A fitted model's guesses for possibly hypothetical materials:

With ML-DFT (r2SCAN), we obtain for orthorhombic CaAg2 (Imma, No. 74) a phonon-limited resistivity at 300 K of 7.6 μΩ cm. With ML-DFT (r2SCAN), we obtain for tetragonal Fe2Co2Ni4N (I4/mmm, No. 139) a phonon-limited resistivity at 300 K of 21.0 μΩ cm.